Surrogate-model predictions

With ML-estimated HSE06, we obtain for C on O's site next to P on Si's site in Si2N2O (Cmc21) a fixed-charge binding energy (q = +1) of 0.68 eV. With surrogate HSE06, we obtain for Be on Si's site next to Br on Si's site in diamond cubic Si (Fd-3m) a neutral-state association energy of 3.73 eV. Calculations on one Li atom in an interstitial position next to the V_Al defect in α-Al2O3 with ML-predicted HSE06 yield a binding energy (positive if they attract) (v_Al(+2) + Li_i(+1) → v_Al–Li_i(+3)) of 0.49 eV. Calculations on the nearest-neighbour pair of substitutional Y on the Ti site and substitutional Li on the Ti site in rutile TiO2 with ML-HSE06 yield a binding energy (positive if they attract) (Fermi level at mid-gap) of -0.16 eV. Calculations on the Zn_B-Zn_B complex in bulk hexagonal BN with ML-predicted HSE06 yield a binding energy (positive if they attract) (Zn_B(0) + Zn_B(0) → Zn_B–Zn_B(0)) of 0.7 eV. Calculations on the H_i-K_i pair in wurtzite BeO with ML-predicted HSE06 yield a charge-neutral pair binding energy of 5.43 eV. With surrogate HSE06, we obtain for Hf substituting for In next to Li substituting for In in bixbyite In2O3 (Ia-3) an association energy for Hf_In(+1) + Li_In(+1) → Hf_In–Li_In(+2) of -0.07 eV. Calculations on the nearest-neighbour pair of Fe substituting for Ga and a vacancy left by a missing As atom in zinc-blende GaAs with estimated HSE06 yield a Fermi-level-dependent binding energy at mid-gap of 0.93 eV. Calculations on substitutional Ca on the Ga site adjacent to Mg at a site normally held by Ga in beta-Ga2O3 (C2/m) with ML-predicted HSE06 yield a reaction energy gain for Ca_Ga(+1) + Mg_Ga(0) → Ca_Ga–Mg_Ga(+1) of 0.72 eV. With ML-predicted HSE06, we obtain for Ti on the Hf site beside substitutional Sr on the Hf sublattice in Hf0.5Zr0.5O2 in hafnia's polar orthorhombic form, with Hf and Zr in alternate (001) planes an energy gain upon Sr_Hf(-2) + Ti_Hf(-1) → Sr_Hf–Ti_Hf(-3) of -0.16 eV. Calculations on a nearest-neighbor pair of iron at a carbon site and a beryllium atom occupying a carbon site in diamond (C) with ML-HSE06 yield a pair binding energy (Be_C(-1) + Fe_C(+1) → Be_C–Fe_C(0)) of 5.01 eV. Calculations on the nearest-neighbour configuration of a single O interstitial and one Na atom in place of a host C atom in 4H-SiC (P63mc) with surrogate HSE06 yield a binding energy (positive if they attract) (Na_C(-2) + O_i(0) → Na_C–O_i(-2)) of 1.35 eV. Calculations on interstitial Li beside substitutional Sn on the Ga sublattice in wurtzite GaN (P63mc) with surrogate HSE06 yield an energy gain upon Sn_Ga(+1) + Li_i(+1) + 2 e⁻ → Sn_Ga–Li_i(0) of -0.13 eV. Calculations on the Mo-on-Hf substitution next to Lu substituting for Hf in monoclinic HfO2 with ML-predicted HSE06 yield a binding energy in the neutral charge state of 3.05 eV. With surrogate HSE06, we obtain for Al replacing a Sc atom next to Se on the O site in bixbyite Sc2O3 a charge-conserving binding energy for Al_Sc(0) + Se_O(+2) → Al_Sc–Se_O(+2) of 1.15 eV. With ML-HSE06, we obtain for a nearest-neighbor pair of interstitial Na and a Na atom at an interstitial site in low quartz (SiO2) a binding energy (positive if they attract) (Na_i(+1) + Na_i(+1) → Na_i–Na_i(+2)) of -1.08 eV.